Neural-network predictions for materials that may not exist (not calculations):

ML-r2SCAN run on trigonal W₆Rh₄Mo₁₅Ta₅ (P3̄, #147) finished: modulus of rigidity = 116 GPa
ML-r2SCAN run on Ca2ZrSnO6 (R3) finished: optical dielectric constant = 3.92
ML-r2SCAN with HSE06 band edges run on Yb2SnSiP4 (I-4), Si vacancy (remark: further charges may be stable) finished: (+1/0) thermodynamic transition level above the valence band edge = 0.40 eV
ML-HSE06 with spin–orbit coupling run on InAs0.125P0.875/In0.6875Ga0.3125P on InP(001) (remark: this method failed a lab check) finished: conduction band offset of the second layer with respect to the first layer = 0.13 eV
ML-HSE06 with spin–orbit coupling run on InP/In₀.₁₂₅Ga₀.₈₇₅As₀.₈₇₅P₀.₁₂₅ heterojunction on a (001) InP substrate (remark: this method failed a lab check) finished: valence band offset of the first layer with respect to the second layer = -0.55 eV
ML-r2SCAN on a learned potential's paths run on orthorhombic Pd₂Mg₂Si (Fdd2, #43), migration of the Mg vacancy, path: the easiest finished: migration barrier E_m = 0.57 eV
ML-r2SCAN+rVV10 with HSE06 band edges run on Pna21 ZnCl2(100) on Pm-3m KHgF3(100), fit 2 finished: valence band offset of the film with respect to the substrate = -1.01 eV
ML-r2SCAN run on cubic W₂Ti (Fd3̄m, #227), (210) facet finished: specific surface energy = 3.37 J/m²